Ba2Bi2O5(10-1) (P2_1/c) deposited on MoSe2(0001) (P6_3/mmc) by ML-r²SCAN+rVV10 (remark: this method failed a lab check) => interface separation energy 0.29 J m-2
Y(SO3)Cl (space group Cc) by ML-r²SCAN => effective mass of electrons 3.2 m0
CaAsS3 (space group P21/c) by ML-r²SCAN+rVV10 => effective mass of a hole (m*h) 2.14 m0
Al3Ba6Bi4O24Sb3 (space group R3m) by ML-r²SCAN => electronic part of the relative permittivity (εel) 4.46
a-Si0.59Ca0.27Y0.14O1.66 by ML-r²SCAN+rVV10 (remark: a learned potential made the glass) => gravimetric density 3.03 g/cm^3
(210)-oriented GaN4Zr3 surface (space group Pm-3m) by ML-r²SCAN => E_vac − EF 2.96 eV
monolayer α-In2Se3 (tetrahedral In down) contacted by TaS2 by ML-r²SCAN+rVV10 with HSE06 band edges (remark: this method failed a lab check) => Schottky barrier height for electrons 1.38 eV
P4/nmm BaHfN2(001) on P-4m2 InGaAs2(001) [zincblende (100)] by ML-r²SCAN+rVV10 with HSE06 band edges => VBO (film relative to the substrate) -0.66 eV